ML-r2SCAN predicts that Lu<sub>11</sub>Nb<sub>5</sub>P<sub>16</sub> (P-6m2, #187) has a total magnetic moment per atom of 0.000 μB/atom.
ML-r2SCAN gives MgAgZnIn (F-43m, #216) a total magnetic moment per atom of 0.000 μB/atom.
ML-PBEsol gives Ta6PtTe (Pmc21) a total magnetic moment per atom of 0.000 μB/atom.
ML-r²SCAN+rVV10 predicts that Sr(XeF<sub>2</sub>)<sub>3</sub>(PF<sub>6</sub>)<sub>2</sub> (C2/m, #12) has a total magnetic moment per atom of 0.000 μB/atom.